Q: What does ML-r2SCAN with HSE06's shift give for amorphous Ta52Hf22Te15La11 oxide (remark: a learned potential made the glass; this method failed a lab check)?
A: The estimated E_g (Tauc) is 4.5 eV.

Q: What does ML-r2SCAN with HSE06's shift give for a-La-Hf-Si-O (cation ratio La:Hf:Si = 45:29:26) (remark: a learned potential made the glass; this method failed a lab check)?
A: The estimated E_g (Tauc) is 5.8 eV.

Task: estimate the ML-r2SCAN with HSE06's shift result for a-Si-Zn-Ge-O (cation ratio Si:Zn:Ge = 68:27:5) (remark: a learned potential made the glass; this method failed a lab check).
Answer: estimated E_g (Tauc) 4.8 eV

Task: estimate the ML-r2SCAN with HSE06's shift result for amorphous germanium-silicon-arsenic-tellurium (18 at.% Ge, 11 at.% Si, 24 at.% As and 47 at.% Te) (remark: a learned potential made the glass; this method failed a lab check).
Answer: estimated E_g (Tauc) 0.7 eV

Q: What does ML-r2SCAN with HSE06's shift give for amorphous Nb95S5 oxide (remark: a learned potential made the glass; this method failed a lab check)?
A: The estimated E_g (Tauc) is 4.1 eV.

Q: What does ML-r2SCAN with HSE06's shift give for a-Sn-Zr-In-O (cation ratio Sn:Zr:In = 67:23:10) (remark: a learned potential made the glass; this method failed a lab check)?
A: The estimated E_g (Tauc) is 3.0 eV.

Task: estimate the ML-r2SCAN with HSE06's shift result for amorphous silicon-phosphorus-selenium (38 at.% Si, 18 at.% P and 44 at.% Se) (remark: a learned potential made the glass; this method failed a lab check).
Answer: estimated E_g (Tauc) 2.0 eV

Task: estimate the ML-r2SCAN with HSE06's shift result for amorphous Al-doped TiO2 (16 cation % Al) (remark: a learned potential made the glass; this method failed a lab check).
Answer: estimated E_g (Tauc) 4.0 eV

Task: estimate the ML-r2SCAN with HSE06's shift result for amorphous silicon-tellurium-sulfur (20 at.% Si, 43 at.% Te and 37 at.% S) (remark: a learned potential made the glass; this method failed a lab check).
Answer: estimated E_g (Tauc) 0.9 eV

Task: estimate the ML-r2SCAN with HSE06's shift result for amorphous Si-doped PbO (24 cation % Si) (remark: a learned potential made the glass; this method failed a lab check).
Answer: estimated E_g (Tauc) 3.1 eV

Task: estimate the ML-r2SCAN with HSE06's shift result for amorphous Hf68Nb32 oxide (remark: a learned potential made the glass; this method failed a lab check).
Answer: estimated E_g (Tauc) 4.3 eV

Task: estimate the ML-r2SCAN with HSE06's shift result for amorphous Si63Mo28La9 oxide (remark: a learned potential made the glass; this method failed a lab check).
Answer: estimated E_g (Tauc) 4.4 eV

Task: estimate the ML-r2SCAN with HSE06's shift result for a-Si28.4Zn5.3B3.7Zr3.7O26.5N32.4 (remark: a learned potential made the glass; this method failed a lab check).
Answer: estimated E_g (Tauc) 3.8 eV

Q: What does ML-r2SCAN with HSE06's shift give for amorphous Ba-doped B2O3 (12 cation % Ba) (remark: a learned potential made the glass; this method failed a lab check)?
A: The estimated E_g (Tauc) is 7.1 eV.

Task: estimate the ML-r2SCAN with HSE06's shift result for a-Al-Li-Si-O (cation ratio Al:Li:Si = 71:18:11) (remark: a learned potential made the glass; this method failed a lab check).
Answer: estimated E_g (Tauc) 5.7 eV

Task: estimate the ML-r2SCAN with HSE06's shift result for amorphous Zr77Hf19Si4 oxide (remark: a learned potential made the glass; this method failed a lab check).
Answer: estimated E_g (Tauc) 5.1 eV

Q: What does ML-r2SCAN with HSE06's shift give for a-Al-Pb-O (cation ratio Al:Pb = 69:31) (remark: a learned potential made the glass; this method failed a lab check)?
A: The estimated E_g (Tauc) is 3.7 eV.

Task: estimate the ML-r2SCAN with HSE06's shift result for a-Ba29.6Si15.9O40.3N14.2 (remark: a learned potential made the glass; this method failed a lab check).
Answer: estimated E_g (Tauc) 3.4 eV

Q: What does ML-r2SCAN with HSE06's shift give for amorphous zinc-silicon-sulfur (12 at.% Zn, 6 at.% Si and 82 at.% S) (remark: a learned potential made the glass; this method failed a lab check)?
A: The estimated E_g (Tauc) is 2.3 eV.

Q: What does ML-r2SCAN with HSE06's shift give for amorphous Ni54Ti36Si10 oxide (remark: a learned potential made the glass; this method failed a lab check)?
A: The estimated E_g (Tauc) is 4.0 eV.

Task: estimate the ML-r2SCAN with HSE06's shift result for a-Al-Zr-Ti-Hf-O (cation ratio Al:Zr:Ti:Hf = 33:29:21:17) (remark: a learned potential made the glass; this method failed a lab check).
Answer: estimated E_g (Tauc) 4.4 eV

Task: estimate the ML-r2SCAN with HSE06's shift result for amorphous Hf/In-doped SnO2 (12 cation % Hf and 6 cation % In) (remark: a learned potential made the glass; this method failed a lab check).
Answer: estimated E_g (Tauc) 2.5 eV

Q: What does ML-r2SCAN with HSE06's shift give for amorphous silicon-antimony-phosphorus-sulfur (6 at.% Si, 34 at.% Sb, 27 at.% P and 33 at.% S) (remark: a learned potential made the glass; this method failed a lab check)?
A: The estimated E_g (Tauc) is 0.8 eV.

Task: estimate the ML-r2SCAN with HSE06's shift result for amorphous antimony-selenium (19 at.% Sb and 81 at.% Se) (remark: a learned potential made the glass; this method failed a lab check).
Answer: estimated E_g (Tauc) 1.2 eV